Ba2SiS4(110) slab [P21/c] / ML-r2SCAN / H2O adsorption energy (r2SCAN): -0.8 eV
RbYbO2 [P63/mmc] / ML-r2SCAN / conduction-band effective mass: 17 m_0
Os3Pt on amorphous HfSiO4 / ML-r2SCAN (remark: a learned potential made the glass; this method failed a lab check) / effective work function (EWF): 5.0 eV
Ra2Mg2Cr3SbP2O16 [P21/c], Cr–Sb antisite pair, charge: 0 / ML-r2SCAN+U / site-exchange energy for two neighboring atoms: 1.5 eV
Nb2CrO6 [P-1], T/K = 300 / ML-r2SCAN+rVV10 / phonon thermal conductivity of the isotopically pure crystal: 7 W/(m K)
fcc Ag, single aluminum impurity atom / ML-r2SCAN / ΔH_sol (elemental solute reference): -0.2 eV
TaSn2 on GaN(10-10) / ML-r2SCAN with HSE06 band edges (remark: this method failed a lab check) / n-type Schottky barrier height: 0.9 eV
Ir7Hg2 [P-3m1] / ML-r2SCAN / predicted energy gap: 0.0 eV
Sr2Si (100) [Pnma]/Te2SO7 (010) [Pmn21] stack / ML-r2SCAN+rVV10 with HSE06 band edges / valence-band offset (Sr2Si minus Te2SO7): 3.0 eV
C6H9ClINO [P21/c] / ML-r2SCAN+rVV10 / formation energy per atom: -0.2 eV/atom
Sc5Sn3/diamond (111) / ML-r2SCAN with HSE06 band edges (remark: this method failed a lab check) / n-type Schottky barrier height: 4.0 eV
Li2CrTi9N12 [Cmmm] / ML-r2SCAN / formation energy per atom: -1.7 eV/atom